Surrogate-model predictions

Compound  Space group  Case  Functional  Remark  Result
α-quartz SiO2  P3221, #154  Cr–Mg defect pair (Cr_{i}–Mg_{Si})  ML-HSE  shallow levels aren't counted  (+/0) level relative to the valence band maximum 2.85 eV
diamond-cubic Ge  -  interstitial F atom paired with vanadium at a substitutional site  ML-estimated HSE  shallow levels aren't counted  (0/2−) level relative to the valence band maximum 0.74 eV
monoclinic HfO2  P21/c  Sc on Hf's site next to interstitial N  ML-predicted HSE  shallow levels aren't counted  (+/0) level relative to the valence band maximum 2.31 eV
hexagonal La2O3  P-3m1, #164  N–Ca defect pair (N_{O}–Ca_{La})  ML-estimated HSE  shallow levels aren't counted  (+/−) level relative to the valence band maximum 2.27 eV
4H-SiC  P63mc  Ru on Si's site next to interstitial Cl  ML-predicted HSE  shallow levels aren't counted  (2+/+) level relative to the valence band maximum 0.79 eV
rutile GeO2  P42/mnm, #136  Ga–C defect pair (Ga_{O}–C_{O})  ML-predicted HSE  shallow levels aren't counted  (7+/5+) level relative to the valence band maximum 0.21 eV
zincblende BN  -  Cu–vacancy defect pair (Cu_{i}–Va_{N})  ML-predicted HSE  shallow levels aren't counted  (0/−) level relative to the valence band maximum 5.07 eV
cubic GaAs  -  F–N defect pair (F_{i}–N_{As})  ML-predicted HSE  shallow levels aren't counted  (+/−) level relative to the valence band maximum 0.32 eV